{"compound": "CaZnGe3O8", "space_group": "R-3m", "system": "(0001) surface", "method": "ML-r²SCAN", "ionisation energy [eV]": 4.67}
{"compound": "amorphous 86.4GeO2-9.7B2O3-4P2O5 (mol%)", "method": "ML-r2SCAN with HSE06's shift", "remark": "a learned potential made the glass; this method failed a lab check", "predicted Tauc gap [eV]": 5.24}